According to ML-DFT-r2SCAN, Si in Co at 550 K has a ΔG$_{seg}$ (bulk → GB) of -0.3 eV. At the ML-r²SCAN+rVV10 level, monolayer HfS2 on Os(10-10) shows an energy per unit area to separate the interface into unrelaxed slabs of 1.9 J m-2. According to an ML model of the study of a defect (r²SCAN, against HSE06's band edges), an interstitial H atom (H$_{i}$) in N$_{6}$Zn (C2) (remark: further charges may be stable) has a defect formation energy E$_{f}$ (E$_{F}$ at midgap, most favorable chemical potentials) of 1.5 eV. According to ML-r²SCAN, without spin-orbit coupling, over all directions, Na4VFeAgO7 (C2/m) has an effective mass of electrons of 3 m_0. At the ML-DFT-r2SCAN level, the (111) surface of LaCu3Zn2 (Cmcm) shows a work function φ of 3.5 eV. According to ML-DFT-r2SCAN, the (0001) surface of B3In (P63/mmc) has a work function φ of 4.2 eV. According to ML-DFT-r2SCAN, Li2PrGaS4 (I-42m) has a high-frequency relative permittivity of 5.6. At the ML-r²SCAN+rVV10 level, Se$_{5}$Sr$_{6}$(021) surface (C2/m) shows a work function φ of 2.5 eV. According to ML-r²SCAN+rVV10, non-crystalline B–C–N (53 at.% B, 41 at.% C and 6 at.% N, mass density 2.359 g cm⁻³) (remark: a learned potential made the glass) has a ΔE$_{form}$ of 0.2 eV per atom. At the ML-DFT-r2SCAN level, Pt3Cu on amorphous HfO2 (remark: a learned potential made the glass) shows a work per unit area to separate the interface without relaxation of 1.7 J m-2. At the ML-r²SCAN+U+rVV10 level, B$_{4}$Fe$_{3}$O$_{16}$Pb$_{4}$Sc (P2$_{1}$/c) shows an effective mass of electrons of 18 m_0. According to ML-DFT-r2SCAN, crystalline ReIrC2 on amorphous ZrO2 with 7 O/nm² between them (remark: a learned potential made the glass; this method failed a lab check) has an effective metal work function of 4.6 eV.